# Approximate values from a learned model (not simulated directly)

formula, symmetry, case, theory, remark, result
monoclinic Sr2Rh2P(11-1), "P2, No. 3", -, ML-r2SCAN, -, specific surface energy 0.9 J/m^2
Zr3Ir/a-ZrO2 stack, -, -, ML-r2SCAN, a learned potential made the glass; this method failed a lab check, effective workfunction Φ_eff 3.7 eV
Y2(CN2)3, C2/m, Zr on Y's site, ML-HSE06, further charges may be stable, transition level ε(0/+) measured from the VBM 2.8 eV
La3Co2Si2As2, I4/mmm, -, ML-r2SCAN, -, plasma energy 2.5 eV
PbMnBr6, P-31m, -, ML-HSE06, -, predicted VBM–CBM gap 0.4 eV
rhombohedral CaGa2Sb2O7, "R32, No. 155", germanium at the calcium position (Ge_Ca), "an ML model of the study of a defect (r²SCAN+rVV10, against HSE06's band edges, with one trapped carrier's self-interaction removed)", further charges may be stable, defect formation energy at mid-gap under the most favorable growth conditions 2.2 eV
tetragonal BaCd4VO(PO4)4, "P42_12, No. 90", -, ML-r²SCAN+U, -, modulus of rigidity 38 GPa
monoclinic Y2I2Cl(001), "C2/m, No. 12", -, ML-r²SCAN+rVV10, -, ionisation energy 4.0 eV
orthorhombic Ba2CuF6(100), "Cmce, No. 64", -, ML-r²SCAN+U+rVV10, -, ionisation energy 7.5 eV
cubic GaRh3(100), "Pm-3m, No. 221", -, ML-r2SCAN, -, workfunction 4.7 eV
orthorhombic Sr2Pd2Bi, "Immm, No. 71", -, ML-r²SCAN+rVV10, -, modulus of rigidity 24 GPa
amorphous SiO2–HfO2 dielectric stack incorporating a layer of Mg–Te–O with cation fractions of 75% Mg and 25% Te, -, -, ML-r2SCAN, a learned potential made the glass; this method failed a lab check; the HfO2 is largely crystalline, threshold voltage shift -0.40 V
La(111) bonded to LaAlO3(10−14), -, -, ML-r²SCAN+rVV10, this method failed a lab check, separation work 1.6 J/m^2
amorphous Sb57Mg32Sc11 oxide, -, -, ML-r2SCAN, a learned potential made the glass, formation energy -2.3 eV atom⁻¹
Rh(111) bonded to CaF2(111), -, -, ML-r²SCAN+rVV10 with HSE06 band edges, -, Schottky barrier height for electrons 4.2 eV
rhombohedral Fe3Cu4Ir21Au26, "R-3m, No. 166", -, "ML-r²SCAN, from the Fermi surface", -, directionally averaged Drude plasma energy 3.9 eV
triclinic Sr6Al3Sn2I13, "P1, No. 1", -, ML-r²SCAN+rVV10, without LO-TO splitting, highest Γ-point phonon frequency 311 cm^-1
NaTaS3, Fdd2, -, ML-r2SCAN, -, E_form -1.2 eV atom⁻¹
amorphous Mg60N40 (mass density 2.270 g cm⁻³), -, -, ML-r²SCAN+rVV10, a learned potential made the glass, formation energy -0.8 eV atom⁻¹
"Y2C on a Si(001) substrate, with Ge segregation", -, -, ML-r2SCAN, -, interfacial energy σ -0.6 J/m^2
cubic Sc2MgSe4(110), "Fd-3m, No. 227", -, ML-r²SCAN+rVV10, -, specific surface energy 0.8 J/m^2
Ca(PF6)F, P-1, -, ML-r2SCAN, -, electron effective mass 0.7 m0
monoclinic Cs6Ca3Th3U2Se3S13, "P2/m, No. 10", evaluated at temperature T = 300 K, ML-r²SCAN+rVV10, -, lattice thermal conductivity κl in the absence of isotopic disorder 1.6 W/m·K
P-6m2 InSe(0001)/Pbca PdS2(001) stack, -, -, ML-r²SCAN+rVV10 with HSE06 band edges, -, band offset VBM(InSe) − VBM(PdS2) -0.4 eV